Estimated by a model fitted to DFT

Compound & Symmetry & Case & Functional & Remark & Result \\
\hline
zinc-blende ZnSe & - & interstitial Mo atoms in charge state +2 & estimated r2SCAN & - & migration enthalpy 0.83 eV \\
alpha-Al2O3 & R-3c & nearest-neighbor pair of a Li_i interstitial and a Cr atom at an interstitial site & estimated HSE06 & shallow levels aren't counted & ε(+3/+2) referenced to the valence band edge 3.13 eV \\
β-Si3N4 & - & Ge on Si's site next to interstitial Li & ML-HSE06 & - & neutral complex dissociation energy 0.77 eV \\
La2O3 & P-3m1 & Lu migration by the interstitial mechanism, hexagonal, charge +3 & ML-predicted HSE06 & - & rate-limiting migration barrier 1.58 eV \\
beta-Ga2O3 & - & complex of molybdenum replacing a gallium atom and a gallium atom at an interstitial site & ML-predicted HSE06 & - & binding energy (positive if they attract) (Mo_Ga(0) + Ga_i(+1) + 2 e⁻ → Mo_Ga–Ga_i(-1)) 0.8 eV \\
anatase (TiO2) & - & complex of the P_Ti substitutional defect and Sc substituting for Ti at nearest-neighbour separation & estimated HSE06 & - & association energy for P_Ti(+1) + Sc_Ti(0) → P_Ti–Sc_Ti(+1) 0.27 eV \\
Mo & Im-3m & S hopping via vacancies, bcc, on Mo's site, paired with a vacancy of Mo & ML-r2SCAN & - & hopping barrier for long-range diffusion 1.46 eV \\
zinc-blende InP & - & substitutional K on the In site adjacent to the Cl_P substitutional defect & surrogate HSE06 & - & fixed-charge binding energy (q = 0) 1.99 eV \\
polar orthorhombic HfO2 & Pca21 & 1NN complex of the Cu_i defect with an interstitial Cr atom & ML-predicted HSE06 & - & binding energy (positive if they attract) (Cr_i(-1) + Cu_i(+1) → Cr_i–Cu_i(0)) 0.79 eV \\
monoclinic ZrO2 & - & extra F atom between lattice sites immediately neighbouring Be on the Zr sublattice & surrogate HSE06 & shallow levels aren't counted & transition level above valence band (-1/-3) 2.29 eV \\
MgO & - & mobile interstitial Ni, q = +1, rock-salt & ML-predicted HSE06 & - & long-range migration barrier 0.29 eV \\
GaSb & F-43m & Si migration by the vacancy mechanism, zinc-blende, on Ga's site, paired with a vacancy of Ga, charge -2 & ML-predicted HSE06 & - & migration barrier 1.96 eV \\
GaP & F-43m & Lu migration by the interstitial mechanism, zinc-blende, charge +3 & surrogate r2SCAN & - & rate-limiting migration barrier 1.67 eV \\
diamond & - & interstitial Sb atoms, q = +1 & ML-predicted r2SCAN & - & hopping barrier for long-range diffusion 5.84 eV \\
zinc-blende GaAs & F-43m & first-neighbour pair formed by I substituting for As and one W atom in place of a host Ga atom & surrogate HSE06 & - & binding energy (positive if they attract) (I_As(0) + W_Ga(0) → I_As–W_Ga(0)) 1.16 eV \\
germanium & - & Fe_i defect as a nearest neighbour of a single Si atom replacing Ge & ML-estimated HSE06 & - & binding energy of the pair in charge state 0 0.09 eV \\
diamond cubic Si & Fd-3m & Pd on Si's site next to interstitial Fe & ML-HSE06 & shallow levels aren't counted & transition level for +1/0 relative to the VBM 0.46 eV \\
rhombohedral LaAlO3 & R-3c & complex of Fe substituting for Al and Ti replacing an Al atom & ML-HSE06 & - & binding energy in the neutral charge state 0.82 eV \\
cubic BN & - & Ru in interstitial configuration carrying total charge 0 & estimated r2SCAN & - & migration energy 1.87 eV \\
4H-SiC & - & Bi on the C sublattice next to a single O interstitial & estimated HSE06 & shallow levels aren't counted & +3/+2 thermodynamic level (from VBM) 0.14 eV \\
w-AlN & - & Fe substituting for Al paired with Zn on the Al site & estimated HSE06 & shallow levels aren't counted & +1/0 level below the conduction band minimum 5.37 eV \\
CdTe & F-43m & N on interstitial sites, q = -3, zinc-blende & ML-r2SCAN & - & rate-limiting migration barrier 1.32 eV \\
ceria (CeO2) & Fm-3m & complex of Al at a site normally held by Ce and Sr substituting for Ce at nearest-neighbour separation & surrogate HSE06 & - & fixed-charge binding energy (q = -3) 0.21 eV \\
HfZrO4 & Pc & Sr_Hf substitution beside Na substituting for Hf, an ordered alloy & ML-estimated HSE06 & - & pair binding energy at total charge +1 1.11 eV \\
zinc-blende ZnTe & - & Nb_Zn substitution next to a F interstitial & ML-estimated HSE06 & shallow levels aren't counted & transition level below conduction band (-1/-2) 0.05 eV \\
wurtzite GaN & - & C_N-Cu_i complex & ML-HSE06 & - & binding energy (positive if they attract) (between neutral defects) 3.46 eV \\
In0.5Ga0.5As, with In and Ga in alternate (001) planes (the real alloy is mostly random) & - & 1NN complex of a single Y atom replacing Ga with the As vacancy & ML-HSE06 & - & defect-pair binding energy for Y_Ga(0) + v_As(+1) → Y_Ga–v_As(+1) 0.48 eV \\
InGaZnO4 & P2/m & Li at a site normally held by In directly beside the Al-on-Zn substitution, an ordered alloy & ML-predicted HSE06 & - & binding energy when E_F lies at mid-gap 0.73 eV \\
wurtzite ZnO & P63mc & nearest-neighbor pair of substitutional Ga on the O sublattice and C on the O site & ML-estimated HSE06 & - & energy gain upon C_O(0) + Ga_O(-1) → C_O–Ga_O(-1) 1.19 eV \\
α-quartz GeO2 & - & Mg_Ge-Zn_Ge pair & ML-HSE06 & shallow levels aren't counted & 0/-1 charge-state transition energy above the VBM 2.35 eV \\
orthorhombic Si2N2O & - & Zn substituting for Si directly beside the F_O substitutional defect & ML-HSE06 & shallow levels aren't counted & transition level below conduction band (0/-1) 5.42 eV \\
α-quartz SiO2 & - & single Si vacancy and Cu at an interstitial site side by side & ML-estimated HSE06 & - & association energy for v_Si(0) + Cu_i(+1) → v_Si–Cu_i(+1) 2.71 eV \\